The numbers that follow are not calculations or measurements: all are machine-learned estimates of what the specified method would give. Some random noise has been added.

As for a defect pair of an As atom occupying an O lattice site and an O interstitial in ceria (CeO₂), the association energy for neutral pair from neutral constituents (> 0 is attractive) with ML-estimated HSE comes out at 1.2 eV.
For the nearest-neighbour pair of Pd substituting for W and the Cd-on-W substitution in single-layer WS$_2$, the binding energy (energy released when two neutral defects form a neutral pair) expected from ML-estimated HSE is 1.2 eV.
The entry for the Os (0001)/MoN (10-10) (δ-MoN structure) interface after the addition of O impurities at 1.2e15 cm⁻² (remark: not checked against measurements) records the ML-estimated r²SCAN relaxed work of separation (cost per unit area of detaching the film, with the impurity on the more favourable face) as 1.1 J/m².
In ML-estimated HSE, the binding energy (positive if they attract) (between neutral defects) associated with the molybdenum–arsenic complex (MoAl–AsO) in corundum (Al₂O₃) is about 1.9 eV.
According to ML-estimated HSE, the complex binding energy (energy released on pairing) for neutral defects for the (Fe_i–Mn_i) defect complex in anatase O2Ti (I4_1/amd) equals 0.4 eV.
Question: For a Pt-on-Ge substitution next to a Be-on-Ge substitution in tetragonal germanium(IV) oxide, what is the association energy for neutral pair from neutral constituents (isolated defects minus complex) in ML-estimated HSE? Answer: 1.0 eV.
If ML-estimated r²SCAN is used for the Hf interstitial at the interface of Al (fcc) on Si (111) (remark: an idealized interface), the resulting interface segregation energy (lowest-energy interface site minus semiconductor bulk site) is -3.3 eV.
The ML-estimated HSE number for the neutral-pair binding energy of the product of an added Fe atom on top of the layer falling into a vacancy on the Se sublattice in single-layer WSe$_2$ is 2.6 eV.
With the ML-estimated r²SCAN functional, the energy of segregation (dopant at the optimal interface site minus dopant in the semiconductor) for RhSn$_2$ (relaxed from COD 1523795) on Si (111) with interstitial N at the interface (remark: an idealized interface) works out to about -1.6 eV.
With the ML-estimated HSE functional, the pairing energy (isolated neutral defects minus neutral pair, positive if bound) for C occupying one S site next to an adsorbed Ag atom in single-layer WS$_2$ works out to 2.7 eV.
Based on ML-estimated HSE, the interstitial trapping energy for the Pd interstitial bound to the As3V cluster in Si (remark: all defects neutral) is estimated at 2.6 eV.
In this work, the binding energy of the complex for neutral defects (positive if bound) for the Cu-W pair (Cu_Ge–W_Si) in zinc-blende Si0.5Ge0.5 (compositionally ordered alloy) at the ML-estimated HSE level is 0.66 eV.
Question: For a substitutional P atom located at the Si (111)/Pd$_5$In$_3$ boundary (remark: an idealized interface), what is the interface segregation energy in ML-estimated r²SCAN? Answer: -0.9 eV.
